# Estimates from a network trained on simulations for real and hypothetical materials (not simulated directly)

We ran ML-r2SCAN on crystalline Ti3Hf on amorphous HfSiO4 with 7 O/nm² between them (remark: a learned potential made the glass; this method failed a lab check) and found that its effective work function is 3.94 eV. When bismuth(0001) deposited on orthorhombic calcium stannate (010) is calculated with ML-r2SCAN+rVV10 with HSE06 band edges (remark: this method failed a lab check), the electron barrier is 1.28 eV. We ran ML-r2SCAN+rVV10 on gallium(010)/1L germanium selenide and found that its unrelaxed work of separation is 1.20 J/m². We ran ML-r2SCAN+rVV10 with HSE06 band edges on potassium hydride (100) on a strontium zinc oxide (001) substrate and found that its valence offset (film less substrate) is -0.03 eV. We ran ML-r2SCAN on YMn2S4 (P-1, triclinic) and found that its bulk modulus is 55 GPa. We ran ML-r2SCAN+U on the (10-11) surface of Fr3Fe2Br9 (P63/mmc) and found that its surface energy is 0.13 J/m². When Al2SSe2 (P-3m1, trigonal) is calculated with ML-r2SCAN, the mean electron effective mass is 0.40 electron masses. We ran ML-r2SCAN on the Ga–V antisite pair in V5Ga3Si2Rh10 (P-42m, tetragonal) (charge: 0) and found that its energy to exchange two nearby atoms is 0.22 eV. When the (11-20) surface of Li3Ir2In3 (R3m) is calculated with ML-r2SCAN+rVV10, the work function is 4.04 eV. We ran ML-r2SCAN on CaSc8Ru4 (Im-3m, cubic) and found that its shear modulus is 25.7 GPa. We ran ML-r2SCAN+U on NiScGaO4 (Imma, orthorhombic) and found that its mean electron effective mass is 0.41 electron masses. We ran ML-r2SCAN with HSE06 band edges on molybdenum/O-terminated diamond(001) (remark: this method failed a lab check) and found that its electron barrier is 3.37 eV. We ran ML-r2SCAN+rVV10 on amorphous Si83B17 oxynitride with 32% N (remark: a learned potential made the glass) and found that its Young's modulus is 104 GPa. We ran ML-r2SCAN+rVV10 on Cd(0001) on MgB-ended MgB2(10−14) (aluminium diboride structure) (remark: this method failed a lab check) and found that its work of separation is 1.32 J/m². When the ZnS0.875Se0.125/Zn0.4375Mg0.5625S heterojunction, strained to GaAs0.875Sb0.125 (001) is calculated with ML-HSE06 + spin-orbit coupling (remark: this method failed a lab check), the hole barrier from the first layer into the second is 0.72 eV. When the (103) surface of PrZnGeO (P4/nmm, tetragonal) is calculated with ML-r2SCAN, the work function is 3.63 eV. We ran ML-r2SCAN+rVV10 on a-Sn0.51Zn0.44Al0.05O1.53 (remark: a learned potential made the glass) and found that its Young's modulus is 118 GPa. When SrCu2Ga2 (I4/mmm, tetragonal) is calculated with ML-r2SCAN, the resistivity at 300 K is 19.0 μΩ cm. We ran ML-r2SCAN+rVV10 on the (001) surface of LaY2Si2Se (Pmmn, orthorhombic) and found that its work function is 2.60 eV. We ran ML-r2SCAN+rVV10 with HSE06 band edges on ε-GaSe(0001) on a RbO(013) substrate and found that its valence offset (film less substrate) is -0.75 eV. We ran ML-r2SCAN+rVV10 on PdGeTe3 (P63/mmc) (remark: without LO-TO splitting) and found that its highest zone-center phonon frequency is 230 cm⁻¹. We ran ML-r2SCAN+rVV10 with HSE06 band edges on copper monotelluride (001) deposited on aluminum nitride (10-10), lattice match 2 (remark: this method failed a lab check) and found that its electron barrier is 3.80 eV. When cubic cadmium sulfide (100) on a copper vanadium selenide (100) substrate is calculated with ML-r2SCAN+rVV10 with HSE06 band edges, the valence offset (film less substrate) is -0.30 eV. When the (110) surface of HgInGaO4 (I-4, tetragonal) is calculated with ML-RPBE, the adsorption energy of O by RPBE is 3.26 eV.